Rough figures, taken from calculations and perturbed at random.

The predicted electron barrier from the lower sheet into the upper for WSeTe/PtSTe bilayer, using approximate r²SCAN+rVV10 with HSE06 band edges, is about 0.64 eV.
Approximate r²SCAN+rVV10 with HSE06 band edges | LaOI/HfNCl bilayer | electron barrier from the lower sheet into the upper | 2.08 eV
Turning to HfSeS on WSe2, the approximate r²SCAN+rVV10 with HSE06 band edges electron barrier from the lower sheet into the upper amounts to -0.98 eV.
The predicted electron barrier from the lower sheet into the upper for GeI2 on BiITe, using approximate r²SCAN+rVV10 with HSE06 band edges, is about 1.26 eV.
The predicted electron barrier from the lower sheet into the upper for WSeTe/MgAl2Se4 bilayer, using approximate r²SCAN+rVV10 with HSE06 band edges, is about -0.4 eV.
The approximate r²SCAN+rVV10 with HSE06 band edges functional places the electron barrier from the lower sheet into the upper for PtTeSe/PdS2 bilayer at -0.27 eV.
